| Crystal | Space group | Case | Functional | Remark | Result |
|---|---|---|---|---|---|
| Al0.1875Ga0.8125N/In0.1875Al0.8125N on Al0.0625Ga0.9375N(0001) | - | - | ML-HSE06 + SOC | this method failed a lab check | hole barrier from the first layer into the second 0.2 eV |
| a-Ga–Sb–Se (6 at.% Ga, 13 at.% Sb and 81 at.% Se) | - | - | ML-r2SCAN+rVV10 | a learned potential made the glass | Young's modulus 16 GPa |
| Ag3SbO4 | C2221 | - | ML-r²SCAN | - | electronic permittivity by r2SCAN 6.1 |
| TcNi2Ir3 | Cmmm | (201) surface | ML-RPBE | - | adsorption energy of CO by RPBE -1.8 eV |